Neural-network predictions (not calculations):

an ML model of a dielectric-dependent hybrid with spin–orbit coupling run on PbHfO3/KTa0.25Sb0.75O3 on NdScO3(001) (remark: this method failed a lab check) finished: valence band offset E_v(first layer) − E_v(second layer) = 1.26 eV
an ML model of a dielectric-dependent hybrid with spin–orbit coupling run on PbHfO3/Ba0.5Pb0.5SnO3 heterostructure on LaInO3(001) (remark: this method failed a lab check) finished: valence band offset E_v(first layer) − E_v(second layer) = 0.81 eV
an ML model of a dielectric-dependent hybrid with spin–orbit coupling run on KTa0.25Nb0.75O3/Ca0.5Pb0.5Zr0.5Sn0.5O3 heterostructure on SrTiO3(001) (remark: this method failed a lab check) finished: valence band offset E_v(first layer) − E_v(second layer) = -1.07 eV
an ML model of a dielectric-dependent hybrid with spin–orbit coupling run on β-Al0.5In0.5GaO3/β-Sc0.5In0.25Ga1.25O3 heterostructure on β-Al0.75In0.25GaO3(001) (remark: this method failed a lab check) finished: valence band offset E_v(first layer) − E_v(second layer) = 0.18 eV
an ML model of a dielectric-dependent hybrid with spin–orbit coupling run on NaSbO3/K0.5Ag0.5Ta0.75Sb0.25O3 on LaAlO3(001) (remark: this method failed a lab check) finished: valence band offset E_v(first layer) − E_v(second layer) = -1.22 eV
an ML model of a dielectric-dependent hybrid with spin–orbit coupling run on LaGa0.5Sc0.5O3/Ba0.5Sr0.5TiO3 heterostructure on Sr0.5Ca0.5Hf0.25Sn0.75O3(001) (remark: this method failed a lab check) finished: valence band offset E_v(first layer) − E_v(second layer) = -0.33 eV
an ML model of a dielectric-dependent hybrid with spin–orbit coupling run on β-Al1.25In0.5Ga0.25O3/β-Ga2O3 heterostructure on β-Lu0.25Ga1.75O3(001) (remark: this method failed a lab check) finished: valence band offset E_v(first layer) − E_v(second layer) = -0.14 eV
an ML model of a dielectric-dependent hybrid with spin–orbit coupling run on β-Al0.25In0.5Ga1.25O3/β-(Al0.125Ga0.875)2O3 heterostructure on β-AlIn0.25Ga0.75O3(010) (remark: this method failed a lab check) finished: valence band offset E_v(first layer) − E_v(second layer) = 0.14 eV
an ML model of a dielectric-dependent hybrid with spin–orbit coupling run on BaHf0.5Ti0.5O3/PbHfO3 heterostructure on BiInO3(001) (remark: this method failed a lab check) finished: valence band offset E_v(first layer) − E_v(second layer) = -0.76 eV
an ML model of a dielectric-dependent hybrid with spin–orbit coupling run on β-(In0.25Ga0.75)2O3/β-Al0.25In0.5Ga1.25O3 heterostructure on β-Ga2O3(001) (remark: this method failed a lab check) finished: valence band offset E_v(first layer) − E_v(second layer) = -0.07 eV
an ML model of a dielectric-dependent hybrid with spin–orbit coupling run on BiScO3/KNbO3 heterostructure on SrZrO3(001) (remark: this method failed a lab check) finished: valence band offset E_v(first layer) − E_v(second layer) = 0.29 eV
an ML model of a dielectric-dependent hybrid with spin–orbit coupling run on PbHf0.75Ti0.25O3/NaTaO3 on AgNbO3(001) (remark: this method failed a lab check) finished: valence band offset E_v(first layer) − E_v(second layer) = 1.17 eV
an ML model of a dielectric-dependent hybrid with spin–orbit coupling run on PbHfO3/AgNbO3 on Ba0.5Pb0.5TiO3(001) (remark: this method failed a lab check) finished: valence band offset E_v(first layer) − E_v(second layer) = 0.01 eV
an ML model of a dielectric-dependent hybrid with spin–orbit coupling run on β-Ga2O3/β-(Al0.625Ga0.375)2O3 heterostructure on β-Al1.25In0.25Ga0.5O3(001) (remark: this method failed a lab check) finished: valence band offset E_v(first layer) − E_v(second layer) = 0.19 eV
an ML model of a dielectric-dependent hybrid with spin–orbit coupling run on Ba0.5Pb0.5TiO3/Sr0.5Pb0.5HfO3 on La0.5Y0.5ScO3(001) (remark: this method failed a lab check) finished: valence band offset E_v(first layer) − E_v(second layer) = -0.03 eV
an ML model of a dielectric-dependent hybrid with spin–orbit coupling run on K0.5Ag0.5Ta0.75Nb0.25O3/SrSnO3 heterostructure on CaSnO3(001) (remark: this method failed a lab check) finished: valence band offset E_v(first layer) − E_v(second layer) = 0.96 eV
an ML model of a dielectric-dependent hybrid with spin–orbit coupling run on Sr0.5Ca0.5SnO3/RbNbO3 heterostructure on PbHf0.75Sn0.25O3(001) (remark: this method failed a lab check) finished: valence band offset E_v(first layer) − E_v(second layer) = -0.82 eV
an ML model of a dielectric-dependent hybrid with spin–orbit coupling run on PbSnO3/KTa0.75Nb0.25O3 heterostructure on Ba0.5Pb0.5TiO3(001) (remark: this method failed a lab check) finished: valence band offset E_v(first layer) − E_v(second layer) = 0.56 eV
an ML model of a dielectric-dependent hybrid with spin–orbit coupling run on β-(Al0.375Ga0.625)2O3/β-(In0.125Ga0.875)2O3 heterostructure on β-AlGaO3(001) (remark: this method failed a lab check) finished: valence band offset E_v(first layer) − E_v(second layer) = -0.13 eV
an ML model of a dielectric-dependent hybrid with spin–orbit coupling run on LaGa0.75Sc0.25O3/AgTaO3 heterostructure on PrScO3(001) (remark: this method failed a lab check) finished: valence band offset E_v(first layer) − E_v(second layer) = -0.65 eV
an ML model of a dielectric-dependent hybrid with spin–orbit coupling run on LaScO3/Sr0.5Pb0.5Zr0.25Sn0.75O3 heterostructure on SrTiO3(001) (remark: this method failed a lab check) finished: valence band offset E_v(first layer) − E_v(second layer) = -0.52 eV
an ML model of a dielectric-dependent hybrid with spin–orbit coupling run on NaSbO3/KTa0.75Nb0.25O3 heterostructure on LaAl0.75Ga0.25O3(001) (remark: this method failed a lab check) finished: valence band offset E_v(first layer) − E_v(second layer) = -0.79 eV
an ML model of a dielectric-dependent hybrid with spin–orbit coupling run on PbTiO3/AgSbO3 heterostructure on KNbO3(001) (remark: this method failed a lab check) finished: valence band offset E_v(first layer) − E_v(second layer) = 0.48 eV
an ML model of a dielectric-dependent hybrid with spin–orbit coupling run on PbTiO3/LaAl0.5Ga0.5O3 heterostructure on SrZr0.5Sn0.5O3(001) (remark: this method failed a lab check) finished: valence band offset E_v(first layer) − E_v(second layer) = 0.98 eV